Estimated by a model fitted to DFT

Formula & Theory & Remark & Work of separation [J/m²] \\
\hline
Ba$_{2}$PbO$_{4}$(110)/MgI$_{2}$(0001) & ML-r²SCAN+rVV10 & - & 0.26 \\
V$_{5}$Si$_{3}$(110)/Ag$_{2}$BaSnS$_{4}$(001) & ML-r²SCAN+rVV10 & this method failed a lab check: work of separation & 2.71 \\
ThN(100)/Zr$_{2}$Ni(101) & ML-r²SCAN+rVV10 & - & 2.61 \\
Zr(0001)/Ta$_{3}$N$_{5}$(011) interface & ML-r²SCAN+rVV10 & this method failed its lab check & 3.14 \\
P63/mmc Cd(10-11) on R-3m LiRhO2(10-14) & ML-r²SCAN+rVV10 & this method failed a lab check: work of separation & 1.6 \\
Fe(110) on Li2O(111) (antifluorite structure) & ML-r²SCAN+rVV10 & this method failed a lab check: a work of adhesion's change between two substrates & 0.77 \\
Cu$_{3}$Ge(001)/MnPt(110) & ML-r²SCAN+rVV10 & - & 2.92 \\
Li(110)/Ba$_{2}$ZnSb$_{2}$(010) & ML-r²SCAN+rVV10 & this method failed a lab check: work of separation & 0.7 \\
Fm-3m Co2MnSi(110) on P4/nmm SmSF(001) & ML-r²SCAN+rVV10 & this method failed a lab check: work of separation & 1.43 \\
RbAlF$_{4}$(001)/Ge(100) & ML-r²SCAN+rVV10 & - & 0.12 \\
Ni$_{3}$Sn$_{4}$(100)/PtS$_{2}$(0001) & ML-r²SCAN+rVV10 & this method failed a lab check: work of separation & 1.53 \\
ScAlN$_{2}$(100) [wurtzite (11-20)]/PbSb$_{2}$O$_{6}$(10$\bar{1}$1) & ML-r²SCAN+rVV10 & - & 1.76 \\
Zr(0001)/anatase-type TiO$_{2}$(101) interface & ML-r²SCAN+rVV10 & this method failed a lab check: a work of adhesion's change between two substrates & 2.72 \\
HoTe(100)/cubic CdS(110) & ML-r²SCAN+rVV10 & this method failed a lab check: work of separation & 0.76 \\
RbO(001)/tetragonal GeO$_{2}$(110) & ML-r²SCAN+rVV10 & - & 0.56 \\
P6/mmm TiB2(0001) on Fm-3m Cu(111) & ML-r²SCAN+rVV10 & - & 4.34 \\